Values estimated by a neural network for real and hypothetical materials (not first-principles results).

[ML-HSE06] Mg3Cd4S7 (Immm): estimated VBM–CBM gap = 1.87 eV
[ML-HSE06] orthorhombic PdSbSe (Pnma, no. 62): estimated VBM–CBM gap = 0.00 eV
[ML-HSE06] triclinic C13H10BrNO (P-1, no. 2): estimated VBM–CBM gap = 3.51 eV
[ML-HSE06] orthorhombic LiGe2N3 (Pbcn, no. 60): estimated VBM–CBM gap = 4.13 eV
[ML-HSE06] tetragonal Mo2SrO6 (P4/mmm, no. 123): estimated VBM–CBM gap = 0.00 eV
[ML-HSE06] KGe3As3 (C2/m): estimated VBM–CBM gap = 1.28 eV
[ML-HSE06] orthorhombic Al2S2Se (Cmc21, no. 36): estimated VBM–CBM gap = 3.46 eV
[ML-HSE06] tetragonal Zn2GeSiN4 (I-4, no. 82): estimated VBM–CBM gap = 3.99 eV
[ML-HSE06] tetragonal PbPd2Ir2Y2 (P-4m2, no. 115): estimated VBM–CBM gap = 0.00 eV
[ML-HSE06] orthorhombic AuYRaTeSe2 (Cmcm, no. 63): estimated VBM–CBM gap = 1.61 eV
[ML-HSE06] monoclinic MgCa2AsN (P21/m, no. 11): estimated VBM–CBM gap = 1.94 eV
[ML-HSE06] orthorhombic InSr3P3 (Cmce, no. 64): estimated VBM–CBM gap = 1.60 eV